Machine-learning estimates, not calculations

formula  system  functional  remark  (3-/4-) transition level above the valence band [eV]
hafnon (HfSiO$_{4}$)  Na-on-Hf substitution neighboring a Ti-on-Si substitution  surrogate DFT-HSE06  shallow levels aren't counted  6.08